Machine-learning estimates for real and hypothetical materials (not first-principles results)

compound; method; remark; work of separation [J/m²]
tetragonal InGaP₂(100) [zincblende (110)]/hexagonal MoTe₂(0001) interface; ML-r²SCAN+rVV10; this method failed a lab check; 0.30